A fitted model's guesses (not calculations).

amorphous SiO2/HfO2 with an oxide layer of 50% Ce and 50% Po; ML-DFT-r2SCAN (remark: a learned potential made the glass; this method failed a lab check; the HfO2 is largely crystalline); threshold shift -0.71 V
amorphous SiO2/HfO2 with an oxide layer of 50% P and 50% Ta, at 10.9×10¹⁴ cations/cm²; ML-DFT-r2SCAN (remark: a learned potential made the glass; this method failed a lab check; the HfO2 is largely crystalline); threshold shift -0.42 V
amorphous SiO2/HfO2 with a mixed-oxide dipole layer (50% Pr, 50% W); ML-DFT-r2SCAN (remark: a learned potential made the glass; this method failed a lab check; the HfO2 is largely crystalline); threshold shift -0.38 V
NdO_x-inserted amorphous SiO2/HfO2 at a cation dose of 3.6×10¹⁴ cm⁻²; ML-DFT-r2SCAN (remark: a learned potential made the glass; this method failed a lab check; the HfO2 is largely crystalline); threshold shift -0.57 V
amorphous SiO2/HfO2 with an oxide layer of 75% Ca and 25% Li; ML-DFT-r2SCAN (remark: a learned potential made the glass; this method failed a lab check; the HfO2 is largely crystalline); threshold shift -0.87 V
amorphous SiO2/HfO2 with an oxide layer of 50% Ba and 50% Na; ML-DFT-r2SCAN (remark: a learned potential made the glass; this method failed a lab check; the HfO2 is largely crystalline); threshold shift -1.50 V
amorphous SiO2/HfO2 with a mixed-oxide dipole layer (50% La, 50% Pa); ML-DFT-r2SCAN (remark: a learned potential made the glass; this method failed a lab check; the HfO2 is largely crystalline); threshold shift -0.35 V
SiO2/HfO2 (amorphous, oxide dipole layer with Ga/Na = 50/50, Ga + Na dose: 10.9×10¹⁴ atoms/cm²); ML-DFT-r2SCAN (remark: a learned potential made the glass; this method failed a lab check; the HfO2 is largely crystalline); threshold shift -0.85 V
amorphous SiO2/HfO2 with a mixed-oxide dipole layer (75% Te, 25% Ti); ML-DFT-r2SCAN (remark: a learned potential made the glass; this method failed a lab check; the HfO2 is largely crystalline); threshold shift -0.78 V
amorphous SiO2/HfO2 with an oxide layer of 50% Po and 50% Th; ML-DFT-r2SCAN (remark: a learned potential made the glass; this method failed a lab check; the HfO2 is largely crystalline); threshold shift -0.78 V
amorphous SiO2/HfO2 stack with a layer of molybdenum oxide; ML-DFT-r2SCAN (remark: a learned potential made the glass; this method failed a lab check; the HfO2 is largely crystalline); threshold shift -0.25 V
amorphous SiO2/HfO2 with a mixed-oxide dipole layer (50% Dy, 50% Tm); ML-DFT-r2SCAN (remark: a learned potential made the glass; this method failed a lab check; the HfO2 is largely crystalline); threshold shift -0.32 V
SiO2/HfO2 (amorphous, oxide dipole layer with Sr/U = 50/50, Sr + U dose: 10.9×10¹⁴ atoms/cm²); ML-DFT-r2SCAN (remark: a learned potential made the glass; this method failed a lab check; the HfO2 is largely crystalline); threshold shift -0.48 V
amorphous SiO2/HfO2 with a mixed-oxide dipole layer (50% Sm, 50% Ta); ML-DFT-r2SCAN (remark: a learned potential made the glass; this method failed a lab check; the HfO2 is largely crystalline); threshold shift -0.25 V
amorphous SiO2/HfO2 with an oxide layer of 50% V and 50% Zr; ML-DFT-r2SCAN (remark: a learned potential made the glass; this method failed a lab check; the HfO2 is largely crystalline); threshold shift -0.16 V
amorphous SiO2/HfO2 with a mixed-oxide dipole layer (75% Eu, 25% Mo); ML-DFT-r2SCAN (remark: a learned potential made the glass; this method failed a lab check; the HfO2 is largely crystalline); threshold shift -0.33 V
amorphous SiO2/HfO2 with a mixed-oxide dipole layer (50% Dy, 50% Y); ML-DFT-r2SCAN (remark: a learned potential made the glass; this method failed a lab check; the HfO2 is largely crystalline); threshold shift -0.39 V
amorphous SiO2/HfO2 with an oxide layer of 50% Ho and 50% Gd, at 3.6×10¹⁴ cations/cm²; ML-DFT-r2SCAN (remark: a learned potential made the glass; this method failed a lab check; the HfO2 is largely crystalline); threshold shift -0.39 V
amorphous SiO2/HfO2 with a mixed-oxide dipole layer (75% Sc, 25% Tl); ML-DFT-r2SCAN (remark: a learned potential made the glass; this method failed a lab check; the HfO2 is largely crystalline); threshold shift -0.40 V
amorphous SiO2/HfO2 with a mixed-oxide dipole layer (50% Ba, 50% U); ML-DFT-r2SCAN (remark: a learned potential made the glass; this method failed a lab check; the HfO2 is largely crystalline); threshold shift -0.60 V
amorphous SiO2/HfO2 with a mixed-oxide dipole layer (75% Nb, 25% Tm); ML-DFT-r2SCAN (remark: a learned potential made the glass; this method failed a lab check; the HfO2 is largely crystalline); threshold shift -0.11 V
amorphous SiO2/HfO2 with a mixed-oxide dipole layer (50% Cs, 50% Zr); ML-DFT-r2SCAN (remark: a learned potential made the glass; this method failed a lab check; the HfO2 is largely crystalline); threshold shift -1.14 V
amorphous SiO2/HfO2 with a mixed-oxide dipole layer (50% Be, 50% Sm); ML-DFT-r2SCAN (remark: a learned potential made the glass; this method failed a lab check; the HfO2 is largely crystalline); threshold shift -0.27 V
amorphous SiO2/HfO2 with a mixed-oxide dipole layer (75% Yb, 25% Li); ML-DFT-r2SCAN (remark: a learned potential made the glass; this method failed a lab check; the HfO2 is largely crystalline); threshold shift -0.50 V